Estimated by a model fitted to DFT

Q: What does surrogate HSE06 give for an extra Mn atom between lattice sites immediately neighbouring an interstitial C atom in polar orthorhombic HfO2 in Pca21?
A: The charge-conserving binding energy for C_i(+4) + Mn_i(+2) → C_i–Mn_i(+6) is -1.12 eV.